Approximate values: calculated results with some random noise added.

Approximate DFT-r2SCAN | Hf in Ag at 800 K | Gibbs energy of GB segregation | about -0.25 eV
For the binding energy for neutral pair from neutral constituents (energy cost of separating the pair) of Al on Y's site next to N on O's site in cubic Y2O3 (Ia-3), approximate DFT-HSE06 yields 0.49 eV.
In this work, the migration barrier ΔE_m in all three dimensions (upper limit) for Ar hopping between interstitial positions in germanium oxide (P3₁21, no. 152, α-quartz, q=0) at the approximate DFT-r2SCAN level is about 1.1 eV.
Here the work of interfacial separation for orthorhombic LiB₃O₅ (210) on a SiO₂ (101) (P4₁2₁2) substrate is given by approximate r²SCAN+rVV10 as about 2.38 J m-2.
Modelling Al on Sn's site next to a vacancy of O in rutile SnO2 (P42/mnm) with approximate DFT-HSE06, one finds that the binding energy for (Al_Sn–V_O)[+2] formed from Al_Sn[0] + V_O[+2] (energy cost of separating the pair) is 0.37 eV.
Next is the C_O–Zr_In center in cubic indium sesquioxide (remark: C_O–Zr_In(+7) may not be converged; C_O(+6) may not be converged), where approximate DFT-HSE06 puts the binding energy for Fermi level at the host's own trapped hole's level (energy cost of separating the pair) at about -2.00 eV.
For cubic Si (110) on a cubic CdTe (110) substrate, the approximate r²SCAN+rVV10 work of interfacial separation is about 1.6 J m-2.
Entry for C_Si at the a-Ti₀.₅₀(Si,Ge)0.50/Si₀.₅Ge₀.₅ contact (sample 17, plane 2, site 1, neighbours: 2 Ge, 2 Si): approximate r²SCAN (VASP, relaxed, cells: 4, k points: 1) electron SBH shift = 0.2 eV.
Turning to the Ca_Al–Li_Al center in wurtzite aluminium nitride (P6₃mc, no. 186), the approximate DFT-HSE06 binding energy for (Ca_Al–Li_Al)[0] formed from Ca_Al[0] + Li_Al[0] (energy cost of separating the pair) amounts to about 1.3 eV.
Note that the approximate DFT-HSE06 barrier height for electrons going from Si₀.₂₅Ge₀.₇₅ to Ge for the interface of Ge on Si0.25Ge0.75(001) (remark: the alloy is an ordered stand-in) is about 0.14 eV.
With approximate r²SCAN with HSE06 band edges, the p-SBH for Os on top of α-Ga₂O₃ (0001) (remark: this method failed its lab check) is about 4.97 eV.
In the approximate r²SCAN+rVV10 with HSE06 band edges description of LaOI on YOI (remark: this method failed a lab check: barrier for holes), the barrier height for holes going from YOI to LaOI is -0.18 eV.
For the impurity segregation energy (interface minus bulk Si₀.₇₅Ge₀.₂₅) for substitutional Be on Ge or Si sites at the Si₀.₇₅Ge₀.₂₅/Si(001) interface (0.84×10¹⁴ per cm²) (remark: the alloy is an ordered stand-in), the approximate DFT-r2SCAN value is about 0.09 eV.
Approximate DFT-r2SCAN puts the metastable charge-state transition level (+3/+2) referenced to the VBM for the C_O–N_O center in ferroelectric orthorhombic hafnium dioxide at about 2.1 eV.
With the approximate r²SCAN with HSE06 band edges functional, the p-SBH for YPt₃ on top of GaN (101̄0) (remark: this method failed its lab check) works out to 2.1 eV.
Within approximate DFT-r2SCAN, the migration energy barrier E_m parallel to the (1 0 0) plane for H migration by the interstitial mechanism in HfO2 (P21/c, monoclinic, charge +1) comes to 0.15 eV.
We report the approximate DFT-r2SCAN E_a for diffusion for vacancy-assisted diffusion of substitutional Ag on Ni sites in nickel (Fm3̄m, no. 225, fcc) as 2.61 eV.
